Rough figures, taken from calculations and perturbed at random

monoclinic HfO2, silicon–strontium defect pair (Si_Hf–Sr_Hf); approximate HSE06 hybrid DFT (remark: the host may rearrange around Si_Hf–Sr_Hf(+1); a lower state of Si_Hf–Sr_Hf(+1) may be missing; the host may rearrange around Sr_Hf(0)); binding energy (positive if they attract) (Si_Hf(+1) + Sr_Hf(0) → Si_Hf–Sr_Hf(+1)) 1.49 eV